A fitted model's guesses

compound & space group & method & shear modulus [GPa] \\
\hline
NaBa3SbS6 & R-3c & ML-r2SCAN+rVV10 & 26.0 \\
GaTiF$_4$ & I4$_1$/amd & ML-r2SCAN+U & 18.9 \\
YNi$_4$Cd & Cmmm & ML-r2SCAN meta-GGA & 61 \\
Ga2TeSe & P-6m2 & ML-r2SCAN+rVV10 & 18.3 \\
LiGeSi$_2$As$_3$ & P6$_3$/m & ML-r2SCAN+rVV10 & 12.9 \\
La$_4$AlAu$_3$ & P4/mmm & ML-r2SCAN meta-GGA & 20.4 \\
C3H10N9AgS5 & Pmm2 & ML-r2SCAN+rVV10 & 7.5 \\
Tl$_2$SiF$_6$ & P6$_3$mc & ML-r2SCAN+rVV10 & 9.6 \\
Zn3CoSe4 & P-4m2 & ML-r2SCAN meta-GGA & 29.3 \\
TlRhUSe$_3$ & Cmcm & ML-r2SCAN+rVV10 & 19.7 \\
Ca2Pd3Pt & R-3m & ML-r2SCAN meta-GGA & 44.8 \\
Au$_2$Zn & I4/mmm & ML-r2SCAN meta-GGA & 21.6 \\
Ti$_{20}$Ni$_2$N$_2$O$_5$ & I4/mmm & ML-r2SCAN meta-GGA & 96 \\
Mg6ZnGa3Au6 & Pmm2 & ML-r2SCAN meta-GGA & 29.0 \\
Th$_4$SiAs$_3$ & P2/c & ML-r2SCAN meta-GGA & 52 \\
Tl$_5$WF$_9$ & Pmc2$_1$ & ML-r2SCAN meta-GGA & 7.3 \\
Mg$_8$Ba$_3$RhSe$_{12}$ & P1 & ML-r2SCAN meta-GGA & 17.6 \\
Mg$_3$Mo & Fm-3m & ML-r2SCAN meta-GGA & 33.5 \\
Na2PtO3 & C2/c & ML-r2SCAN meta-GGA & 61 \\
CdFe$_2$GeO$_6$ & P-1 & ML-r2SCAN+U & 47.3 \\
Li$_8$ZrCd$_4$ & I4/mmm & ML-r2SCAN meta-GGA & 16.7 \\
Ni$_3$Co$_5$Te$_{16}$ & P2/m & ML-r2SCAN meta-GGA & 35.8 \\
KCdH$_9$C$_2$O$_{10}$ & R3 & ML-r2SCAN meta-GGA & 12.2 \\
LaZnGe2PWAu & I-4m2 & ML-r2SCAN meta-GGA & 44.5 \\